Estimates, from a fitted model

Columns: ML-estimated volume per atom [Å³]; ML-estimated Debye temperature θ_D [K]; ML-estimated heat conductivity [W m⁻¹ K⁻¹]
ZnP₂H₁₆C₅Br₂O₉: 10.86, 283, 1.0
SrBi₂: 33.4, 148, 11
Cs₃GaB₂O₆: 17.91, 235, 1.4
Cs₄Cd₂Sb₂Se₇: 36.1, 127, 0.47
CaTeCeH5N: 14.56, 300, 2.2
KTbScF6: 14.94, 345, 4.6
TlMn₃N₃O: 13.14, 338, 4.7
Pr4SeBr2O4: 20.5, 270, 2.1
Cl₂Cd(SiSe₃)₂: 26.9, 176, 0.9
Na₃VSO₃: 16.38, 351, 1.7
Ho₄Ag₂₁Ni₁₀: 16.40, 253, 54
SnH10C5: 10.65, 241, 2.4
Ba₃Sm₂Sb₄ (#15): 36.7, 180, 0.9
CsMg₄Zn₆As₇: 21.9, 286, 1.8
AsC₄S₄N₄Cl₂F₆ (#15): 17.40, 188, 1.4
TmMn: 21.3, 233, 10
InH₂C₆S₄N₂Tl₄: 19.36, 165, 1.1
YPdGe₂: 18.85, 302, 13
AgAl(SO4)2: 11.79, 428, 1.9
AsH10C4Se2I3: 17.02, 158, 1.5
SrHo₂S₄: 24.0, 285, 2.0
PbGe₅O₅N₂H₄: 13.51, 272, 1.5
LiWVO₆: 11.58, 404, 2.8
Mg₂SnS (#216): 22.7, 293, 16